K2LiAgTe2 (Ibam); ML-r²SCAN + SOC; r2SCAN gap with the coupling 1.95 eV
amorphous 71.1SiO2–27.4SrO–1.5Al2O3 (mol%); ML-r²SCAN+rVV10 (remark: a learned potential made the glass); mean coordination of the cations 4.73